{"compound": "NiAs2 on 6H-SiC(0001)", "method": "ML-r2SCAN", "interface energy [J/m²]": 1.67}
{"compound": "Cr8NiGe4Mo8Ir", "space_group": "C2/m", "method": "ML-r2SCAN", "energy of formation [eV/atom]": -0.05}
{"compound": "NiCr4Nb5", "space_group": "P4/mmm", "method": "ML-r2SCAN", "plasma frequency [eV]": 4.53}
{"compound": "MoTi on amorphous Al2O3", "method": "ML-r2SCAN", "remark": "a learned potential made the glass; this method failed a lab check", "effective work function [eV]": 3.83}
{"compound": "LaMn", "space_group": "Cmcm", "system": "(100) surface", "method": "ML-r2SCAN", "work function [eV]": 2.53}
{"compound": "Zn8ReW3", "space_group": "C2/m", "system": "(2 2 -1) surface", "method": "ML-RPBE", "adsorption energy of C by RPBE [eV]": 1.92}
{"compound": "PtGeS", "space_group": "Pca21", "method": "ML-r2SCAN", "mean lattice thermal conductivity with one isotope of each element at 300 K by the Boltzmann equation in r2SCAN [W/(m K)]": 23.8}
{"compound": "ScNiGa2/Cd2SeTe(110) Schottky junction", "method": "ML-r2SCAN with HSE06 band edges", "remark": "this method failed a lab check", "electron barrier [eV]": -0.33}
{"compound": "amorphous As25Ge10Se65", "method": "an ML model of a learned potential", "density [g/cm³]": 4.11}
{"compound": "Zn2Si2AsP3", "space_group": "C2", "system": "(1 0 0) surface, from the bulk band edges", "method": "ML-HSE06", "ionization energy [eV]": 5.97}
{"compound": "GdKGeSe4", "space_group": "P21", "system": "(0 0 1) surface, from the bulk band edges", "method": "ML-HSE06", "ionization energy [eV]": 4.38}
{"compound": "Pt (platinum)", "space_group": "Fm-3m", "system": "dilute limit of Ta doping", "method": "ML-r2SCAN", "heat of solution from its element [eV]": -3.84}
{"compound": "Ca4HgSe5", "space_group": "C2/m", "method": "ML-r2SCAN and r2SCAN+rVV10", "static permittivity": 16.1}
{"compound": "Co3Zr4Ge", "space_group": "P4/mmm", "system": "(0 0 1) surface", "method": "ML-r2SCAN", "work function [eV]": 4.42}
{"compound": "monolayer GaTe on Os(10-10)", "method": "ML-r2SCAN+rVV10", "unrelaxed work of separation [J/m²]": 1.57}
{"compound": "MoTe2 monolayer–amorphous HfxTi1−xO2 (x = 0.9) interface", "method": "ML-r2SCAN with hybrid band edges", "remark": "a learned potential made the glass; this method failed a lab check", "electron barrier [eV]": 1.37}